A fitted model's guesses for real and hypothetical materials:

At the ML-r²SCAN+rVV10 level, a-Ge₁₈Si₁₀Te₆₉Se₃ (remark: a learned potential made the glass) shows a density of 5.07 g/cm3. According to ML-DFT-HSE06, TaSbO2F6 (P-1) has a predicted band-gap energy of 6.16 eV. According to an ML model of the study of adsorption in HSE06+D4 (starting from r²SCAN's structures), the (101̄0) surface plane of Tc₂VZn (P3̄m1) has a HSE06-D4 adsorption energy of OH of -1.46 eV. At the ML-DFT-HSE06 level, a Li-for-Ca substitution (Li_{Ca}) in CaSi₂Sr₃ (Ibam) (remark: further charges may be stable) shows an acceptor ionization energy (0/-) of 0.01 eV. According to ML-DFT-r2SCAN, amorphous SiO2/HfO2 with an oxide layer of 75% Po and 25% Sc (remark: a learned potential made the glass; this method failed a lab check; the HfO2 is largely crystalline) has a threshold voltage shift of -0.777 V. According to ML-DFT-r2SCAN, Nb₃Pt/F-terminated diamond(110) has an energy per unit interface area of -2.47 J m⁻². According to ML-DFT-r2SCAN, Au₈B₄Mg₃Y₃ (P1) has an intrinsic resistivity at 300 K of 46.1 uOhm cm. According to ML-DFT-r2SCAN, a pair of S_Se and Se_S antisite defects in Hf₈Rh₁₅S₁₇Se₅ (Pm) (charge: 0) has an energy cost of swapping two nearby atoms of 0.02 eV. According to ML-r²SCAN+rVV10, Rb4BrClAt2 (Imma) has an electron band mass of 0.35 m_0. At the ML-r²SCAN+rVV10 level, Li(110) bonded to B-terminated ScB₂(0001) (remark: this method failed a lab check) shows a work of separation of 3.93 J m⁻². According to ML-r²SCAN+rVV10, C14H8Se2 (P21/c) has a mh of 4.2 m_0. According to ML-DFT-r2SCAN, Mg₈Rh (I4/mmm) has a bulk modulus K of 48.4 GPa. At the ML-DFT-r2SCAN level, the (10-2) surface of KCa6NbGe3O15 (P21/m) (from the bulk band edges) shows an E_vac − E_VBM of 5.35 eV. At the ML-DFT-r2SCAN level, HfSiV (Pnma) shows a shear modulus of elasticity of 104 GPa. According to ML-DFT-HSE06, the (101̄2) surface plane of MgSe₂Zn (P3m1) (from the bulk band edges) has an E_vac − E_VBM of 6.49 eV. At the ML-r²SCAN+rVV10 level, LaAgTeS (P21/c) shows an E_f of -1.48 eV per atom.